ML-r²SCAN gives amorphous 41.7Y₂O₃·48.5HfO₂·9.8B₂O₃ (remark: a learned potential made the glass) a static dielectric constant of 17.